Estimates for ideal, clean interfaces

the TaSb2(10-1)/Cu(110) interface was studied in ML-r2SCAN+rVV10, where its work of separation (WoS) equals 1.9 J m⁻².
Within ML-r2SCAN+rVV10, Fm-3m ScS(100) on Pa-3 MgSe2(110) (remark: this method failed a lab check: work of separation) is found to have a work of separation (WoS) of 1.6 J m⁻².
Within ML-r2SCAN+rVV10, the V3S(100)/Mo2GaC(0001) interface is found to have a work of separation (WoS) of 4.41 J m⁻².
the LaGa2(10-12)/monoclinic MoO2(100) interface was studied in ML-r2SCAN+rVV10, where its work of separation (WoS) equals 1.94 J m⁻².
Within ML-r2SCAN+rVV10, the Hf3Al3C5(0001)/LaGa2(10-12) interface is found to have a work of separation (WoS) of 2.26 J m⁻².
the CuAl(001)/Sr2ZnN2(001) interface was studied in ML-r2SCAN+rVV10 (remark: this method failed a lab check: work of separation), where its work of separation (WoS) equals 1.64 J m⁻².
Within ML-r2SCAN+rVV10, Fd-3m ZrW2(111) on R-3m PdCoO2(01-12) is found to have a work of separation (WoS) of 3.97 J m⁻².
Within ML-r2SCAN+rVV10, the CuAl2(211)/ε-GaSe(0001) interface (remark: this method failed a lab check: work of separation) is found to have a work of separation (WoS) of 0.43 J m⁻².
Within ML-r2SCAN+rVV10, the BaMoO3(100)/CaS(100) interface (remark: this method failed a lab check: work of separation) is found to have a work of separation (WoS) of 1.91 J m⁻².
the NaBr(100)/LiZnP(110) interface was studied in ML-r2SCAN+rVV10, where its work of separation (WoS) equals 0.29 J m⁻².
P63/mmc Ti3SiC2(0001) on Fd-3m Ge(111) was studied in ML-r2SCAN+rVV10 (remark: this method failed a lab check: work of separation), where its work of separation (WoS) equals 3.37 J m⁻².
Within ML-r2SCAN+rVV10, the FeSi2(110)/La2O2Se(01-11) interface is found to have a work of separation (WoS) of 1.02 J m⁻².
the Cu(110)/Rh(100) interface was studied in ML-r2SCAN+rVV10, where its work of separation (WoS) equals 3.9 J m⁻².
Within ML-r2SCAN+rVV10, the Nb3Pt(110)/LaCuOSe(100) interface (remark: this method failed a lab check: work of separation) is found to have a work of separation (WoS) of 2.45 J m⁻².
Within ML-r2SCAN+rVV10, the SiO2(001) [I-42d]/P2O5(100) interface is found to have a work of separation (WoS) of 0.76 J m⁻².
Within ML-r2SCAN+rVV10, the PtGe2(010)/Lu(0001) interface is found to have a work of separation (WoS) of 3.19 J m⁻².
the ZnO2H2(001)/SrCN2(11-20) interface was studied in ML-r2SCAN+rVV10, where its work of separation (WoS) equals 1.06 J m⁻².
the SrN6(011)/PbS(110) interface was studied in ML-r2SCAN+rVV10, where its work of separation (WoS) equals 0.51 J m⁻².
the CuMnAs(001)/CuGaO2(01-12) interface was studied in ML-r2SCAN+rVV10 (remark: this method failed a lab check: work of separation), where its work of separation (WoS) equals 1.41 J m⁻².
the Sb(0001)/BP(111)B interface was studied in ML-r2SCAN+rVV10 (remark: this method failed a lab check: work of separation), where its work of separation (WoS) equals 0.63 J m⁻².
Fm-3m Pd(110) on Pm-3m Ba3SnO(110) was studied in ML-r2SCAN+rVV10, where its work of separation (WoS) equals 2.62 J m⁻².
the W2C(010)/NbGe2(10-10) interface was studied in ML-r2SCAN+rVV10, where its work of separation (WoS) equals 4.16 J m⁻².
Within ML-r2SCAN+rVV10, Pnma Pd3B(001) on P-43m Cu3TaS4(110) (remark: this method failed a lab check: work of separation) is found to have a work of separation (WoS) of 1.37 J m⁻².
Fm-3m Rb2S(111) on R-3m MgB9N(0001) was studied in ML-r2SCAN+rVV10, where its work of separation (WoS) equals 0.91 J m⁻².
Within ML-r2SCAN+rVV10, the Ni2Si(100)/Nb3Pt(100) interface is found to have a work of separation (WoS) of 4.66 J m⁻².
Within ML-r2SCAN+rVV10, the Th(100)/Hf3Te2(001) interface is found to have a work of separation (WoS) of 1.42 J m⁻².
the Ag2F(10-10)/Zn2SnO4(001) [spinel (100)] interface was studied in ML-r2SCAN+rVV10 (remark: this method failed a lab check: work of separation), where its work of separation (WoS) equals 1.85 J m⁻².
Within ML-r2SCAN+rVV10, the VB(010)/Ta2C(0001) interface is found to have a work of separation (WoS) of 6.09 J m⁻².
the Ir3Si(001)/V3Si(100) interface was studied in ML-r2SCAN+rVV10, where its work of separation (WoS) equals 5.81 J m⁻².
Within ML-r2SCAN+rVV10, Pm-3m YPt3(110) on P63/mmc Co(10-10) is found to have a work of separation (WoS) of 4.24 J m⁻².
Within ML-r2SCAN+rVV10, the HgCdTe2(112) [zincblende (110)]/Cu3VS4(110) interface is found to have a work of separation (WoS) of 0.57 J m⁻².
Within ML-r2SCAN+rVV10, R-3m RbLaO2(0001) on P-3m1 Er2O2Se(0001) is found to have a work of separation (WoS) of 0.28 J m⁻².